Surrogate-model predictions

Within ML-estimated r²SCAN+rVV10, P6/mmm TaB2(10-11)/R-3m Ti5Al2C3(0001) is found to have an interface separation energy of 4.52 J/m^2.
Within ML-estimated r²SCAN+rVV10, P2_1/c Co2Al9(101)/I-42m Cu2CdSiTe4(103) (remark: this method failed a lab check: work of separation) is found to have an interface separation energy of 1.34 J/m^2.
Within ML-estimated r²SCAN+rVV10, Pm-3m NbIr3(111) on P-62m Pd2Si(11-21) is found to have an interface separation energy of 4.22 J/m^2.
Within ML-estimated r²SCAN+rVV10, P6_3/mmc Pt2B(0001)/Fm-3m CaSe(100) (remark: this method failed a lab check: work of separation) is found to have an interface separation energy of 1.28 J/m^2.
I4/mmm In(001) on R-3m Bi(01-15) was studied in ML-estimated r²SCAN+rVV10, where its interface separation energy equals 0.7 J/m^2.
Within ML-estimated r²SCAN+rVV10, P6_3/mmc Zn(0001)/I4_1md NbP(001) is found to have an interface separation energy of 3.15 J/m^2.
I4/mmm Ba2HfS4(001)/I-42d SiO2(100) was studied in ML-estimated r²SCAN+rVV10, where its interface separation energy equals 1.66 J/m^2.
P-6m2 WC(11-20)/R-3 ZnPdF6(0001) was studied in ML-estimated r²SCAN+rVV10 (remark: this method failed a lab check: work of separation), where its interface separation energy equals 4.79 J/m^2.
Im-3m Li(100)/I-42m Zr3GeO8(001) was studied in ML-estimated r²SCAN+rVV10 (remark: this method failed a lab check: work of separation), where its interface separation energy equals 2.67 J/m^2.
Within ML-estimated r²SCAN+rVV10, I-42d CaGeN2(110) on P41212 TeO2(110) is found to have an interface separation energy of 1.88 J/m^2.
Fm-3m HfN(100)/P4/mbm Ta3B2(100) was studied in ML-estimated r²SCAN+rVV10, where its interface separation energy equals 4.09 J/m^2.
Within ML-estimated r²SCAN+rVV10, Pm-3m PrMg(111) on Pm-3m FeRh(100) is found to have an interface separation energy of 3.09 J/m^2.
Within ML-estimated r²SCAN+rVV10, Fddd TiSi2(001)/P6_3mc CdBr2(0001) [4H polytype] (remark: this method failed a lab check: work of separation) is found to have an interface separation energy of 0.38 J/m^2.
Cmcm TiSi2(001) on Pna21 BeSiN2(010) was studied in ML-estimated r²SCAN+rVV10 (remark: this method failed a lab check: work of separation), where its interface separation energy equals 1.81 J/m^2.
Cmcm CaAg(001)/Fm-3m SrF2(110) was studied in ML-estimated r²SCAN+rVV10 (remark: this method failed a lab check: work of separation), where its interface separation energy equals 0.9 J/m^2.
P63/mcm Hf5Si3(10-10) on F-43m CdTe(110) was studied in ML-estimated r²SCAN+rVV10 (remark: this method failed a lab check: work of separation), where its interface separation energy equals 1.83 J/m^2.
I4/mmm TiAl3(101)/Fm-3m Li2Te(110) was studied in ML-estimated r²SCAN+rVV10 (remark: this method failed a lab check: work of separation), where its interface separation energy equals 0.87 J/m^2.
Within ML-estimated r²SCAN+rVV10, P6_3/mcm Hf5Al3N(10-10)/P6_3/mmc WS2(0001) (remark: this method failed a lab check: work of separation) is found to have an interface separation energy of 0.73 J/m^2.
R-3 Y6WO12(10-11)/R-3m RbTmO2(10-14) was studied in ML-estimated r²SCAN+rVV10, where its interface separation energy equals 1.22 J/m^2.
Pm-3m ScF3(110)/P4/nmm LaCuOSe(100) was studied in ML-estimated r²SCAN+rVV10, where its interface separation energy equals 0.79 J/m^2.
Pm-3m ScPt(110) on I4/mmm NbGa3(001) was studied in ML-estimated r²SCAN+rVV10, where its interface separation energy equals 2.61 J/m^2.
Within ML-estimated r²SCAN+rVV10, Pb(111) on ZrSi2(001) (C49 structure) (remark: this method has passed no lab check, and failed one on pairs that react) is found to have a work of interfacial separation per unit area of 1.25 J/m^2.
Within ML-estimated r²SCAN+rVV10, Pm-3m HoHg(111)/P6_3/mmc NiSb(0001) is found to have an interface separation energy of 3.12 J/m^2.
Within ML-estimated r²SCAN+rVV10, Fm-3m Ag(100)/Cmc2_1 BaZnF4(010) (remark: this method failed a lab check: work of separation) is found to have an interface separation energy of 0.46 J/m^2.